Machine-learning estimates, not calculations

Task: estimate the estimated r²SCAN+rVV10 result for YP(100) on hexagonal MoS₂(0001) (remark: this method failed a lab check: work of separation).
Answer: work of separation W_sep 0.45 J/m^2

Q: What does estimated r²SCAN+rVV10 give for P-62m SrAs(10-10) on P31c Ge3N4(10-10)?
A: The work of separation W_sep is 2.94 J/m^2.

Q: What does estimated r²SCAN+rVV10 give for ZnSe₂(110) on SrCuAs(101̄0)?
A: The work of separation W_sep is 1.39 J/m^2.

Task: estimate the estimated r²SCAN+rVV10 result for I-42m Cu2CdGeTe4(001) on R-3m RbLaO2(0001).
Answer: work of separation W_sep 0.31 J/m^2

Q: What does estimated r²SCAN+rVV10 give for I4/mmm VNi3(101) on Fm-3m LaBi(100)?
A: The work of separation W_sep is 2.5 J/m^2.

Q: What does estimated r²SCAN+rVV10 give for LaSe(100) on Cu₂ZnGeSe₄(001) (remark: this method failed a lab check: work of separation)?
A: The work of separation W_sep is 1.24 J/m^2.

Q: What does estimated r²SCAN+rVV10 give for Al(111) on Pt₆Si₅(001)?
A: The work of separation W_sep is 2.97 J/m^2.

Q: What does estimated r²SCAN+rVV10 give for CaMg₂N₂(0001) on RuTe₂(111)?
A: The work of separation W_sep is 0.95 J/m^2.

Q: What does estimated r²SCAN+rVV10 give for Hf₃Te₂(001) on WB₂(0001)?
A: The work of separation W_sep is 1.78 J/m^2.

Task: estimate the estimated r²SCAN+rVV10 result for Ba₃MgNb₂O₉(0001) on CsCuO(110).
Answer: work of separation W_sep 1.03 J/m^2

Q: What does estimated r²SCAN+rVV10 give for Pd₃Sn(110) on La₂TiO₅(100) (remark: this method failed a lab check: work of separation)?
A: The work of separation W_sep is 1.47 J/m^2.

Q: What does estimated r²SCAN+rVV10 give for SrPd₂(111) on Hf₂Ge(112)?
A: The work of separation W_sep is 3.04 J/m^2.

Task: estimate the estimated r²SCAN+rVV10 result for TeO₃(011̄2) on AlN(112̄0).
Answer: work of separation W_sep 3.29 J/m^2

Task: estimate the estimated r²SCAN+rVV10 result for Pnnm Pd2B(010) on Fddd TiSi2(111).
Answer: work of separation W_sep 2.76 J/m^2

Task: estimate the estimated r²SCAN+rVV10 result for YPd₃(110) on Li(100).
Answer: work of separation W_sep 2.57 J/m^2

Q: What does estimated r²SCAN+rVV10 give for Pnma Cr3C2(001) on Cmcm La3TaO7(100) (remark: this method failed a lab check: work of separation)?
A: The work of separation W_sep is 1.4 J/m^2.

Task: estimate the estimated r²SCAN+rVV10 result for In(101) on ThRh₃(110).
Answer: work of separation W_sep 3.56 J/m^2

Task: estimate the estimated r²SCAN+rVV10 result for HoRh(100) on Ir₃Ge₇(110).
Answer: work of separation W_sep 3.65 J/m^2

Task: estimate the estimated r²SCAN+rVV10 result for Re(101̄1) on Cu₆Sn₅(110).
Answer: work of separation W_sep 3.62 J/m^2

Task: estimate the estimated r²SCAN+rVV10 result for BiGaO₃(100) on PbBr₂(001).
Answer: work of separation W_sep 0.37 J/m^2

Q: What does estimated r²SCAN+rVV10 give for ZrCoBi(110) on SnTe(100)?
A: The work of separation W_sep is 1.38 J/m^2.

Task: estimate the estimated r²SCAN+rVV10 result for ZnGa₂O₄(110) on AlAs(110).
Answer: work of separation W_sep 1.71 J/m^2

Task: estimate the estimated r²SCAN+rVV10 result for Fm-3m DyH2(110) on P63/mmc Tm(10-10).
Answer: work of separation W_sep 1.79 J/m^2

Q: What does estimated r²SCAN+rVV10 give for Fe(100) on CuGaS₂(110) (remark: this method failed a lab check: work of separation)?
A: The work of separation W_sep is 1.91 J/m^2.

Q: What does estimated r²SCAN+rVV10 give for Cu(110) on ZnGeN₂(010) (remark: this method failed a lab check: work of separation)?
A: The work of separation W_sep is 2.07 J/m^2.

Q: What does estimated r²SCAN+rVV10 give for Ti₂AlN(101̄0) on SrMnO₃(110) (remark: this method failed a lab check: work of separation)?
A: The work of separation W_sep is 2.38 J/m^2.

Task: estimate the estimated r²SCAN+rVV10 result for MgSiAs₂(001) on GaSb(110).
Answer: work of separation W_sep 0.73 J/m^2

Task: estimate the estimated r²SCAN+rVV10 result for I41/a CaWO4(001) on Pbcn CaNb2O6(010).
Answer: work of separation W_sep 1.67 J/m^2

Q: What does estimated r²SCAN+rVV10 give for Fe₂B(001) on YB₂(101̄1)?
A: The work of separation W_sep is 3.66 J/m^2.

Q: What does estimated r²SCAN+rVV10 give for NbAu₂(101̄0) on AlInAs₂(100) [zincblende (110)] (remark: this method failed a lab check: work of separation)?
A: The work of separation W_sep is 2.26 J/m^2.

Task: estimate the estimated r²SCAN+rVV10 result for PdCoO₂(0001) on CoSn(202̄1).
Answer: work of separation W_sep 4.02 J/m^2

Q: What does estimated r²SCAN+rVV10 give for LiB₃O₅(100) on cubic ZnS(110)?
A: The work of separation W_sep is 0.8 J/m^2.